an ML model of the study of adsorption in HSE06+D4 (starting from r²SCAN's structures) predicts that the (10-10) surface of CuPdSi [P-62m] has an adsorption energy of O by HSE06+D4 of -0.50 eV.
ML-r2SCAN gives a-SiO<sub>2</sub>/a-HfO<sub>2</sub> (oxide layer: 50% Ba + 50% P, 3.6×10¹⁴ cations/cm²) (remark: a learned potential made the glass; this method failed a lab check; the HfO2 is largely crystalline) a threshold shift of -0.846 V.